Machine-learning estimates, not calculations

Crystal	Symmetry	System	Theory	Remark	Result
zinc blende ZnS	F-43m	diffusion of S-site Ga via S vacancies, 1- charge state	estimated HSE06	-	migration barrier 2.52 eV
ferroelectric orthorhombic HfO₂	-	(P_O + Ti_Hf) complex	estimated HSE06	shallow levels aren't counted	transition level above valence band (+5/+3) 1.99 eV
Al2O3	R-3c	Cr migration by the interstitial mechanism, corundum, charge 0	ML-estimated r²SCAN	-	migration barrier 2.64 eV
Ge	-	(B_Ge + Fᵢ) complex	ML-HSE06	shallow levels aren't counted	transition level below conduction band (0/-2) 0.17 eV
rutile SnO₂	P4₂/mnm	(Si_O + Vac_O) complex	surrogate HSE06	shallow levels aren't counted	transition level above valence band (+8/+6) 0.42 eV
hexagonal La₂O₃	-	(Ta_La + Vac_La) complex	ML-HSE06	shallow levels aren't counted	transition level above valence band (+1/-1) 1.45 eV
low quartz (SiO₂)	-	(Cuᵢ + Kᵢ) complex	ML-predicted HSE06	-	binding energy (positive if they attract) (Cu_i(+1) + K_i(+1) → Cu_i–K_i(+2)) -0.91 eV
cubic diamond (C)	-	(Mg_C + Coᵢ) complex	ML-estimated HSE06	-	binding energy (positive if they attract) (between neutral defects) 5.14 eV
bulk 2H-MoS₂	P6₃/mmc	diffusion of interstitial Ta, 5+ charge state	surrogate HSE06	-	migration barrier 1.63 eV
4H-SiC	-	(Vac_Si + Naᵢ) complex	estimated HSE06	-	binding energy (positive if they attract) (v_Si(-4) + Na_i(+1) → v_Si–Na_i(-3)) 3.96 eV
beta-Ga2O3	C2/m	Ba on Ga's site next to Cd on Ga's site	estimated HSE06	shallow levels aren't counted	transition level above valence band (+1/0) 0.68 eV
zinc blende BN	F-43m	diffusion of interstitial Ru, 2+ charge state	ML-HSE06	-	migration barrier 3.21 eV
rhombohedral perovskite LaAlO₃	-	(Sb_La + Vac_La) complex	estimated HSE06	-	binding energy (positive if they attract) (Sb_La(+2) + v_La(-2) → Sb_La–v_La(0)) 1 eV
beta-Si3N4	P63/m	C on Si's site next to interstitial C	ML-HSE06	-	binding energy (positive if they attract) (C_Si(0) + C_i(+1) → C_Si–C_i(+1)) 2.74 eV
Si	-	(Cᵢ + Clᵢ) complex	ML-predicted HSE06	-	binding energy (positive if they attract) (between neutral defects) 2.21 eV
ordered Hf₀.₅Zr₀.₅O₂	Pc	(Al_Hf + S_O) complex, modeled as an ordered alloy	surrogate HSE06	-	binding energy (positive if they attract) (Al_Hf(-1) + S_O(0) → Al_Hf–S_O(-1)) 1.08 eV